Values estimated by a neural network for real and hypothetical materials (not calculations).

MgPTe$_{3}$ (R$\bar{3}$), T/K = 300 by ML-r²SCAN => isotopically pure lattice thermal conductivity 2.33 W m⁻¹ K⁻¹
NiZrF$_{6}$ (nickel zirconium fluoride) (R$\bar{3}$), T/K = 300 by ML-r2SCAN+U => isotopically pure lattice thermal conductivity 3.7 W m⁻¹ K⁻¹
BaBi2O4 (Fd-3m), at 300 K by ML-r²SCAN => isotopically pure lattice thermal conductivity 1.96 W m⁻¹ K⁻¹
Bi$_{8}$V$_{8}$NbTa$_{3}$K$_{12}$O$_{48}$ (P$\bar{1}$), temperature: 300 by ML-r²SCAN => direction-averaged phonon thermal conductivity of the isotopically pure crystal at 300 K from the Boltzmann transport equation with r2SCAN 0.83 W m⁻¹ K⁻¹
Sb2TeSeS (#166) by ML-r2SCAN+rVV10 => direction-averaged phonon thermal conductivity of the isotopically pure crystal at 300 K from the Boltzmann transport equation with r2SCAN 1.33 W m⁻¹ K⁻¹
AcLaPb2O7 (C2/m), at 300 K by ML-r²SCAN => isotopically pure lattice thermal conductivity 3.5 W m⁻¹ K⁻¹
SmSO5H (P2_1/m), T = 300 K by ML-r²SCAN => isotopically pure lattice thermal conductivity 2.38 W m⁻¹ K⁻¹
LiMo2AsS3 (#6) by ML-r²SCAN => direction-averaged phonon thermal conductivity of the isotopically pure crystal at 300 K from the Boltzmann transport equation with r2SCAN 18.2 W m⁻¹ K⁻¹
Ca$_{3}$Fe$_{5}$Sn$_{3}$O$_{16}$ (calcium iron tin oxide) (Pm), T/K = 300 by ML-r2SCAN+U => isotopically pure lattice thermal conductivity 4.0 W m⁻¹ K⁻¹
LiIn$_{2}$AuS$_{2}$ (lithium indium gold sulfide) (I$\bar{4}$m2), T/K = 300 by ML-r²SCAN => isotopically pure lattice thermal conductivity 1.76 W m⁻¹ K⁻¹
Ba3Si6O9N4 (P3) by ML-r²SCAN => direction-averaged phonon thermal conductivity of the isotopically pure crystal at 300 K from the Boltzmann transport equation with r2SCAN 3.5 W m⁻¹ K⁻¹
LaSe$_{5}$Nb (P2$_{1}$2$_{1}$2$_{1}$) by ML-r²SCAN => direction-averaged phonon thermal conductivity of the isotopically pure crystal at 300 K from the Boltzmann transport equation with r2SCAN 1.10 W m⁻¹ K⁻¹
Cs$_{3}$K$_{3}$H$_{12}$Ir$_{2}$ (Fm$\bar{3}$m), temperature: 300 by ML-r2SCAN+rVV10 => direction-averaged phonon thermal conductivity of the isotopically pure crystal at 300 K from the Boltzmann transport equation with r2SCAN 1.79 W m⁻¹ K⁻¹
BiO$_{2}$H$_{2}$Br (Pnma), T/K = 300 by ML-r²SCAN => isotopically pure lattice thermal conductivity 1.72 W m⁻¹ K⁻¹
Ba2Cu2USe5 (R-3m) by ML-r2SCAN+rVV10 => direction-averaged phonon thermal conductivity of the isotopically pure crystal at 300 K from the Boltzmann transport equation with r2SCAN 1.67 W m⁻¹ K⁻¹
Ca$_{2}$PbO$_{4}$ (calcium lead oxide) (Pbam), temperature: 300 by ML-r2SCAN+rVV10 => direction-averaged phonon thermal conductivity of the isotopically pure crystal at 300 K from the Boltzmann transport equation with r2SCAN 8.8 W m⁻¹ K⁻¹
Ni$_{2}$Rb$_{3}$K$_{3}$H$_{8}$Br$_{2}$ (P4/nmm), temperature: 300 by ML-r²SCAN => direction-averaged phonon thermal conductivity of the isotopically pure crystal at 300 K from the Boltzmann transport equation with r2SCAN 0.94 W m⁻¹ K⁻¹
TlSrCl3 (Pnma), at 300 K by ML-r²SCAN => isotopically pure lattice thermal conductivity 0.44 W m⁻¹ K⁻¹
MgInP2S6 (Cc) by ML-r2SCAN+rVV10 => direction-averaged phonon thermal conductivity of the isotopically pure crystal at 300 K from the Boltzmann transport equation with r2SCAN 1.75 W m⁻¹ K⁻¹
CsDyCdSe3 (Cmcm) by ML-r2SCAN+rVV10 => direction-averaged phonon thermal conductivity of the isotopically pure crystal at 300 K from the Boltzmann transport equation with r2SCAN 1.32 W m⁻¹ K⁻¹
BiVTeSeO$_{8}$ (C2/c) by ML-r²SCAN => direction-averaged phonon thermal conductivity of the isotopically pure crystal at 300 K from the Boltzmann transport equation with r2SCAN 1.32 W m⁻¹ K⁻¹
Ti$_{3}$BaK$_{12}$Si$_{3}$As$_{14}$ (P$\bar{1}$), temperature: 300 by ML-r²SCAN => direction-averaged phonon thermal conductivity of the isotopically pure crystal at 300 K from the Boltzmann transport equation with r2SCAN 0.52 W m⁻¹ K⁻¹
Al$_{3}$PSe$_{3}$ (Pmn2$_{1}$), T/K = 300 by ML-r2SCAN+rVV10 => isotopically pure lattice thermal conductivity 11.4 W m⁻¹ K⁻¹
ZnGaPt$_{2}$F$_{12}$ (zinc gallium platinum fluoride) (P1), T/K = 300 by ML-r2SCAN+U => isotopically pure lattice thermal conductivity 3.5 W m⁻¹ K⁻¹